These calculated values have been blurred a little, so none is exact

Formula	System	Method	Remark	Migration barrier (within the (0 0 1) plane) [eV]
bulk hexagonal BN	O_N–V_N complex in the +2 charge state	approximate HSE06	The guest and the vacancy have formal charges of one sign, so they may repel, and be kept together only by the definition; At the highest saddle the closed shell isn't the lowest electronic state	6.37